Machine-learning estimates, not calculations

Within ML-predicted r²SCAN+rVV10, the Zr3Te(101)/Ta4AlC3(0001) interface is found to have a work of separation of 3.32 J/m².
Within ML-predicted r²SCAN+rVV10, the In(101)/BaGeF6(01-12) interface (remark: this method failed a lab check: work of separation) is found to have a work of separation of 0.36 J/m².
the Ni3Sn4(20-1)/HfS2(0001) interface was studied in ML-predicted r²SCAN+rVV10 (remark: this method failed a lab check: work of separation), where its work of separation equals 0.54 J/m².
Within ML-predicted r²SCAN+rVV10, the Ti2AlN(0001)/YB4(100) interface is found to have a work of separation of 2.99 J/m².
Within ML-predicted r²SCAN+rVV10, the BeSe(110)/CuGaS2(110) interface is found to have a work of separation of 1.4 J/m².
Within ML-predicted r²SCAN+rVV10, the TaB(001)/Al(111) interface is found to have a work of separation of 3.41 J/m².
Fm-3m YH2(111) on Pmn21 Cu3PSe4(010) was studied in ML-predicted r²SCAN+rVV10 (remark: this method failed a lab check: work of separation), where its work of separation equals 2.02 J/m².
the Ta2AlC(0001)/Ta2Si(101) interface was studied in ML-predicted r²SCAN+rVV10, where its work of separation equals 4.78 J/m².
Within ML-predicted r²SCAN+rVV10, the LaCd(100)/Cu3VSe4(100) interface (remark: this method failed a lab check: work of separation) is found to have a work of separation of 2.27 J/m².
Within ML-predicted r²SCAN+rVV10, the In(001)/tetragonal YSi2(001) interface is found to have a work of separation of 1.3 J/m².
the LaNi2(110)/Nb3Pt(110) interface was studied in ML-predicted r²SCAN+rVV10, where its work of separation equals 4.24 J/m².
Within ML-predicted r²SCAN+rVV10, Ibam V6Si5(011) on Pm-3m ScRh3(110) is found to have a work of separation of 4.72 J/m².